GeP2O4F2 (Pnma) by ML-r2SCAN+U and HSE06 -> strongest IR peak position 970 1/cm
Zn15Hg2Ca2 (R-3m) by ML-r2SCAN -> Re(ε) at 633 nm -13.5
Ba4Se3Te (R-3m) by ML-r2SCAN+rVV10 shifted to the HSE06 gap -> Abbe coefficient 9.8
orthorhombic MgSiN2(100) grown on orthorhombic NdGaO3(100) by ML-r2SCAN+rVV10 with HSE06 band edges (remark: 4f levels left out) -> conduction band offset of MgSiN2 with respect to NdGaO3 1.67 eV
Rh27Pd3Mo3Nb6Ti5 (P4/mmm) by ML-r2SCAN -> cohesive energy 5.97 eV/atom
C4H3NaN2O2S (P2/c) by ML-r2SCAN+rVV10 -> elastic constant C13 16 GPa
BGaP2 (I-42d), neutral B vacancy, μ_B at the B-rich limit by ML-r2SCAN -> net moment change 1.19 Bohr magnetons
Fe3UB2 (P6/mmm) by ML-r2SCAN -> maximum phonon frequency 647 1/cm
Au2ScAs (Cmcm) by ML-r2SCAN -> DOS(E_F) 0.282 per eV per atom
GaSi3C3N (R3m) by ML-r2SCAN shifted to the HSE06 gap -> E_onset (direct absorption, α = 1/μm) 4.39 eV
hexagonal Co(10-11)/cubic LaCd(100) junction by ML-r2SCAN+rVV10 -> contact potential difference 1.76 eV
ScCa2BS5 (Cmc2_1) by ML-r2SCAN -> vibrational free energy at 50 K 47.8 meV per atom